To the reader: each result here is what a machine-learned model estimates the named functional would give, not a calculation or measurement. Some random noise has been added.

Method: ML-DFT (r2SCAN); property: film-substrate work of separation (including relaxation, with the impurity remaining on the surface where it is more stable); structure: the interface between W (110) and Sc$_2$O$_3$ (110) containing an amount of nitrogen equivalent to 2/3 ML (remark: not checked against measurements); value: 1.09 J/m².
Question: For Pb (001) in contact with LiNbO$_3$ (11-20) across an interface containing 12.2 atoms of magnesium per square nanometre (remark: this method failed a lab check: a work of adhesion's change between two substrates), what is the separation energy per unit area (after relaxation, impurity kept on the side that minimizes the energy) in ML-r²SCAN+rVV10? Answer: 1.2 J/m².
The short answer is that the ML-DFT (r2SCAN) work of separation (relaxed separated slabs minus the joined interface, per unit area, with the impurity on its preferred side) for a layer of Ni (111) on a substrate of Ti-terminated Ti$_3$AlC$_2$ (0001) with oxygen impurities at 1.5e14 cm⁻² sandwiched between them (remark: not checked against measurements) is 4.3 J/m².
Using ML-DFT (r2SCAN), we find that the separation energy per unit area (after relaxation, impurity kept on the side that minimizes the energy) for Ag (111) in contact with LaInO$_3$ (010) across an interface containing 10.3 atoms/nm² of oxygen (remark: not checked against measurements) is 1.4 J/m².
For a system consisting of Rh (111) in contact with Si-terminated La$_2$SiO$_5$ (010) across an interface containing an amount of fluorine equivalent to 2/3 ML (remark: not checked against measurements), the ML-DFT (r2SCAN) impurity-modified work of separation is 0.9 J/m².
ML-r²SCAN+rVV10 | the Cd (0001)/baddeleyite-type ZrO$_2$ (111) junction incorporating 1.2e15 atoms/cm² of magnesium (remark: this method failed a lab check: a work of adhesion's change between two substrates) | relaxed separation energy per unit area | 1.12 J/m²
Note that the ML-DFT (r2SCAN) relaxed separation work for Al (001) on C54-type TiSi$_2$ (111) with 3.7 atoms/nm² of boron where the two meet (remark: not checked against measurements) is 2.0 J/m².
With the ML-r²SCAN+rVV10 functional, the relaxed work of adhesion for the Cu (111)/Sc-terminated ScB$_2$ (0001) stack with carbon at a dose of 1.3e15 cm^-2 between the layers (remark: this method has passed no lab check, and failed one on pairs that react) works out to about 2.6 J/m².
For reference, the ML-DFT (r2SCAN) relaxed interfacial work of separation for TiN (001) deposited over 2.1e14 hydrogen atoms per square centimetre on baddeleyite-type HfO$_2$ (111) (remark: not checked against measurements) is about 0.5 J/m².
